Machine-learning estimates, not calculations

formula, functional, remark, result
niobium(110) coating on fluorite-structured cobalt disilicide (111), surrogate r2SCAN+rVV10, "this method has passed no lab check, and failed one on pairs that react", ideal work of separation (W_sep) 4.07 J/m2
film of gold(111) on calcium hexafluoroplatinate (01-12), surrogate r2SCAN+rVV10, this method failed a lab check: work of separation, separation work 0.48 J/m2
film of scandium trialuminide (100) on BaNb7O9(001), surrogate r2SCAN+rVV10, -, separation work 2.12 J/m2
film of thorium monophosphide (100) on platinum(110), surrogate r2SCAN+rVV10, -, separation work 4.42 J/m2
Pm-3m ZrRu(100) on Fm-3m Mg2Sn(110), surrogate r2SCAN+rVV10, this method failed a lab check: work of separation, separation work 2.99 J/m2
film of TmMg(110) on actinium dihydride (110), surrogate r2SCAN+rVV10, -, separation work 1.56 J/m2
film of FeAl3Si2(110) on LaMg2(110), surrogate r2SCAN+rVV10, -, separation work 2.44 J/m2
film of BaCu2O2(001) on silver(III) oxide (010), surrogate r2SCAN+rVV10, -, separation work 2.55 J/m2
film of ditungsten boride (101) on Gd2BiO2(103), surrogate r2SCAN+rVV10, -, separation work 2.69 J/m2
P63/mcm Ti5Si3(10-11) on P63/mmc Ti2InN(10-10), surrogate r2SCAN+rVV10, -, separation work 2.45 J/m2
film of erbium(0001) on KNdS2(10-11), surrogate r2SCAN+rVV10, this method failed a lab check: work of separation, separation work 1.15 J/m2
P63/mmc NbSe2(0001) on Fd-3m C(111), surrogate r2SCAN+rVV10, this method failed a lab check: work of separation, separation work 1.33 J/m2
film of boron phosphide (100) on Ba5Sb4(100), surrogate r2SCAN+rVV10, -, separation work 1.57 J/m2
film of iridium(111) on sodium nitrate (10-14), surrogate r2SCAN+rVV10, this method failed a lab check: work of separation, separation work 0.61 J/m2
film of Cu2CdGeTe4(103) on Ba3Nb2O8(01-15), surrogate r2SCAN+rVV10, -, separation work 0.61 J/m2
film of body-centered cubic tungsten(100) on ditantalum nitride (10-10), surrogate r2SCAN+rVV10, -, separation work 4.78 J/m2
Cu3Au(111) coating on Ti-terminated 211 MAX-structured titanium tin carbide (0001), surrogate r2SCAN+rVV10, "this method has passed no lab check, and failed one on pairs that react", ideal work of separation (W_sep) 4.14 J/m2
lead(111) coating on calcium hexaboride-structured lanthanum hexaboride (111), surrogate r2SCAN+rVV10, "this method has passed no lab check, and failed one on pairs that react", ideal work of separation (W_sep) 0.81 J/m2
Fm-3m CaO(100) on Pna21 MgSiN2(100), surrogate r2SCAN+rVV10, -, separation work 1.36 J/m2
film of Rb2CaH4(001) on ruthenium diarsenide (101), surrogate r2SCAN+rVV10, -, separation work 0.58 J/m2
film of CaSnF6(01-12) on Al6Ge5(10-11), surrogate r2SCAN+rVV10, -, separation work 1.02 J/m2
film of hexagonal yttrium disilicide (10-11) on vanadium(110), surrogate r2SCAN+rVV10, -, separation work 3.6 J/m2
film of gallium phosphide (110) on AlGaAs2(100) [zincblende (110)], surrogate r2SCAN+rVV10, -, separation work 2.06 J/m2
Im-3m Cr(111) on P63/mcm Hf5Ge3(0001), surrogate r2SCAN+rVV10, -, separation work 3.55 J/m2